Approximate values: calculated results with some random noise added.

Result for the Mg–Mg complex (Mg_Si–Mg_Si) in beta-silicon nitride, approximate DFT-HSE06 level, (-2/-3) CTL above the VBM: about 1.79 eV.
Modelling the InSb–In0.75Al0.25Sb heterointerface, (001) orientation, at the in-plane lattice constant of InSb with approximate HSE06 + SOC, one finds that the valence band discontinuity ΔEv (positive if higher in InSb) is 0.17 eV.
Going by approximate r2SCAN+rVV10 with HSE06 band edges, the conduction band discontinuity ΔEc (positive if higher in Ba5Ta4O15) for P-3m1 Ba5Ta4O15(0001) deposited on P-3m1 BaMg2Bi2(0001) should be about -0.1 eV.
At the approximate DFT-r2SCAN level, the Eb (Hf_Ga^{+1} + Li_Ga^{+1} ⇌ (Hf_Ga-Li_Ga)^{+2}, positive if bound) for Hf on Ga's site next to Li on Ga's site in β-Ga2O3 (C2/m) is about -0.29 eV.
The approximate DFT-HSE06 result for the segregation energy E_seg from the In0.5Ga0.5As interior of Te_As or Te_P at the In0.5Ga0.5As/InP(001) interface (1.43×10¹⁴ cm⁻²) is 0.1 eV.
For Br as an interstitial at the interface of Si on Si0.75Ge0.25(001) (1.66×10¹⁴ per cm²) (remark: the alloy is an ordered stand-in), the segregation energy E_seg from the Si0.75Ge0.25 interior at the approximate DFT-r2SCAN level of theory is 0.02 eV.
For the Si–Ge heterointerface, (110) orientation, at the in-plane lattice constant of Si0.5Ge0.5, the valence band discontinuity ΔEv (positive if higher in Si) at the approximate HSE06 + SOC level of theory is about -0.62 eV.
Q: What is the approximate DFT-HSE06 Eb (Hf_Al^{0} + Ti_Al^{-1} ⇌ (Hf_Al-Ti_Al)^{-1}, positive if bound) for the Hf–Ti complex (Hf_Al–Ti_Al) in aluminum nitride? A: 1.16 eV.
